{"formula": "triclinic GaIn2Mg2As3Te2", "sg": "P1, #1", "xc": "ML-r2SCAN+rVV10", "estimated band gap [eV]": 1.24}
{"formula": "CuPo2O5", "sg": "Cm", "xc": "ML-r2SCAN+U", "estimated band gap [eV]": 1.72}